Estimates for ideal, clean interfaces

ML-predicted r²SCAN+rVV10 run on fcc Pb(111) with a delafossite PtCoO2(01-12) overlayer finished: W_sep = 1.6 J/m^2
ML-predicted r²SCAN+rVV10 run on orthorhombic Ta5B6(111) with a cubic VN(100) overlayer finished: W_sep = 2.5 J/m^2
ML-predicted r²SCAN+rVV10 run on tetragonal Nb4N5(100) with a hcp Tl(10-11) overlayer finished: W_sep = 1.1 J/m^2
ML-predicted r²SCAN+rVV10 run on cubic AlP(110) with a hexagonal NbB2(0001) overlayer (remark: this method failed a lab check: work of separation) finished: W_sep = 3.1 J/m^2
ML-predicted r²SCAN+rVV10 run on C2/m NbAs2(001) on I4/mmm In(101) finished: W_sep = 2 J/m^2
ML-predicted r²SCAN+rVV10 run on Fm-3m LaTe(100) on Fm-3m KI(100) (remark: this method failed a lab check: work of separation) finished: W_sep = 0.3 J/m^2
ML-predicted r²SCAN+rVV10 run on orthorhombic antiperovskite Ba3GeO(010) with an orthorhombic MoO3(100) overlayer finished: W_sep = 2.7 J/m^2
ML-predicted r²SCAN+rVV10 run on α-CdP2(110) with an orthorhombic Bi2SiO5(100) overlayer finished: W_sep = 1 J/m^2